ML-r2SCAN gives Mg2TaNi3Sb3 (space group Cc) a hole effective mass of 0.72 mₑ.
ML-r2SCAN+rVV10 with HSE06 band edges gives a cubic Ta(110)/orthorhombic Sc2S3(001) stack (remark: this method failed a lab check) a Schottky barrier to the conduction band of 0.11 eV.
ML-r2SCAN gives CaMgAl4Si2Sb4P4 (space group P-1) an incompressibility of 60 GPa.
ML-r2SCAN gives a largely disordered Al gate on ZrO2 (remark: a learned potential made the glass; this method failed a lab check) an effective gate work function φm,eff of 3.63 eV.
ML-r2SCAN gives the (131) surface of BaRh2Ir2Si4 (space group C2/m) a specific surface energy of 1.30 J/m^2.
ML-r2SCAN+rVV10 gives a cubic ThSe(100)/cubic ScPtSb(110) junction (remark: this method failed a lab check) a work of interfacial separation of 1.54 J/m^2.
ML-r2SCAN predicts that Li4TlSbO6 (space group C2) has an incompressibility of 90 GPa.
ML-r2SCAN+U gives SrCdVF6 (space group P-31c) (at T = 300 K) a lattice thermal conductivity κl in the absence of isotopic disorder of 2.52 W/(m·K).
ML-r2SCAN gives largely disordered ReY on amorphous Al2O3 (remark: a learned potential made the glass) a work of adhesion Wad for rigid separation of 4.23 J/m^2.
ML-r2SCAN+U gives Li2Mn5Si5O16 (space group C2/c) a CBM effective mass of 0.49 mₑ.
ML-r2SCAN gives Cr3S4 (space group C2/m) a ħω_p of 1.45 eV.
ML-r2SCAN predicts that SrLa6Mg5 (space group Cmmm) has a ħω_p of 2.25 eV.
ML-r2SCAN+rVV10 gives the (100) surface of SrNb2O5 (space group Cmmm) a specific surface energy of 1.35 J/m^2.
ML-HSE06 predicts that a (110)-oriented surface of MoN2 (space group Fd-3m) (from the bulk band edges) has an ionization potential (IP) of 6.15 eV.
ML-HSE06 gives an I substitutional on Se (I_Se) in CuBSe2 (space group I-42d) (remark: further charges may be stable) a (0/−) level relative to the valence band maximum of 1.87 eV.
ML-r2SCAN+rVV10 gives an orthorhombic SrSnO3(010)/orthorhombic CuSbS2(001) junction (remark: this method failed a lab check) a work of interfacial separation of 0.90 J/m^2.
ML-r2SCAN gives an InRh gate on HfO2 (remark: a learned potential made the glass; this method failed a lab check) an effective gate work function φm,eff of 4.14 eV.
ML-r2SCAN predicts that amorphous Sb63Ni26Al11 oxide (remark: a learned potential made the glass) has an ε(0) of 13.6.
ML-HSE06 gives a (111)-oriented surface of AuBS2 (space group I-42d) (from the bulk band edges) an ionization potential (IP) of 5.96 eV.
ML-r2SCAN predicts that amorphous silicon aluminum strontium oxynitride (Si0.51Al0.28Sr0.21O0.842N0.538) (remark: a learned potential made the glass) has a formation energy per atom of -2.31 eV/atom.
ML-r2SCAN gives Pd as a dilute alloying solute in Rh (space group P6/mmm) an E_sol relative to the pure solute element of 0.29 eV.
ML-r2SCAN+rVV10 predicts that AgFe2InTe4 (space group I-42m) (remark: without LO-TO splitting) has an ω_max(Γ) of 197 cm-1.
an ML model of a learned potential predicts that amorphous Te0.57Se0.3As0.13 has a volumetric mass density of 5.24 g/cm3.
ML-RPBE predicts that a (100)-oriented surface of Tb3LaO (space group Pm-3m) has a N adsorption energy (RPBE) of -3.03 eV.